Output of a DFT surrogate for possibly hypothetical materials (not simulated directly)

monoclinic BaY4Si5O17 [P2_1/m], zirconium-on-yttrium substitution by ML-r²SCAN with HSE06 band edges (remark: further charges may be stable) => transition level above valence band (0/-1) 6.5 eV
tetragonal Au2PdSn [I-4m2] by ML-r2SCAN => plasma frequency 6.7 eV